Estimates, from a fitted model

# ML-estimated band gap energy [eV]; ML-estimated static dielectric constant; ML-estimated shear modulus [GPa]; ML-estimated highest optical phonon frequency [cm-1]; ML-estimated volume per atom [Å³]
Ag₃Ho₂RbS₅: 2.4, 13.6, 25, 310, 23
K₅CsTe₃ (P4₂/mnm): 2.7, 6.2, 5.8, 120, 47
In0.02Ga0.98N: 3.2, 9.8, 110, 696, 11.6
Sr₀.₁₅Eu₀.₈₅I₂: 3.1, 7.8, 9, 130, 41
Sb₁.₈₉Cu₀.₁₁S₃: 1.5, 61, 16, 340, 24
Sr3Zn6In6SbP11: 1.0, 19.3, 33, 332, 23
FeInGeTeO₈: 2.7, 12.7, 64, 821, 12.0
Cs2Na4S3 (C2/m): 3.3, 8.7, 13, 230, 28
Zr₀.₄₇Cd₀.₅₃O₂: 3.9, 16.4, 59, 808, 12.3
La0.96Fe0.85Bi0.15O3: 2.1, 34.6, 69, 660, 12.5
Hf₂NdCsS₆: 1.9, 24.7, 22, 402, 28
Ga1.5Cu0.98Se2.02: 1.6, 11.4, 27, 281, 22
In₂FeS₃.₃₃Se₀.₆₇: 1.3, 12.1, 21, 362, 23
CdC7I3 (Pnma): 3.0, 5.8, 7.6, 1755, 25
Na₃SBr₀.₂₈I₀.₇₂: 3.2, 8.2, 13, 259, 27
Cs₂Sn₂Br₃F₃: 3.2, 12.4, 7.8, 339, 31
Ba₃Pr₂P₄Se₁₆: 2.2, 12.0, 15, 434, 28
ZnMo₀.₃W₀.₇O₄ (I4₁/a): 3.4, 15.4, 44, 920, 11.4
RuCs₄O₄: 1.1, 10.4, 12, 668, 24
Cu2ZnSn0.03Ge0.97S4: 2.1, 9.7, 34, 386, 18.8
TeCd₀.₃Mo₁.₇Se₃: 0.8, 14.5, 27, 345, 22
Nd4Ge2.8Mn0.2S12: 2.3, 14.6, 25, 424, 23
Lu₁.₆₉Sn₀.₃₁O₃: 5.0, 12.0, 74, 680, 13.6
Cs₀.₉₅K₀.₀₅RbP₂Se₈: 2.3, 8.7, 7.1, 457, 31
Na2ReH9: 5.4, 6.5, 13, 1998, 9.9
Ba3Al0.7Fe0.3S4Cl: 2.2, 11.3, 21, 454, 27
CsYC₂O₆: 6.0, 7.4, 21, 1482, 14.9
NbTiNdO₆: 3.5, 34.7, 66, 857, 12.7
Ca₀.₄Ba₁.₆MnAg₁.₈₆Se₂O₂: 1.3, 19.1, 32, 418, 19.9
CsTlZrS3: 1.9, 31.3, 16, 354, 29
GaCrTl₂Te₄: 0.58, 25.0, 12, 252, 30
Cd₂AlKCl₂O₃: 4.5, 6.8, 15, 830, 21